| formula | space group | case | method | remark | (-/0) CTL above the VBM [eV] |
|---|---|---|---|---|---|
| rhombohedral AgGePS | R3m | Al_Ge | ML-DFT-HSE06 | further charges may be stable | 0.1 |
| β-AlF3 | - | O_F | ML-r²SCAN with HSE06 band edges | further charges may be stable | 5.2 |
| Sn7GeO16 | Immm | Al on Sn's site | ML-r²SCAN with HSE06 band edges | further charges may be stable | 1.0 |
| Li3TaO4 | C2/c | Mn on Li's site | ML-r²SCAN with HSE06 band edges | further charges may be stable | 5.4 |
| rhombohedral Sr6CaHf(BO3)6 | R-3 | Rh_O | ML-r²SCAN with HSE06 band edges | further charges may be stable | 3.6 |
| triclinic KLi4NbO5 | P-1 | Co_Nb | ML-DFT-HSE06 | further charges may be stable | 1.5 |
| monoclinic KBaYSi2O7 | P21/c | Al_Si | ML-DD-RSH-CAM | further charges may be stable | 2.5 |
| tetragonal Ba4Hf3O10 | I4/mmm | Cl_O | ML-r²SCAN with HSE06 band edges | further charges may be stable | 5.2 |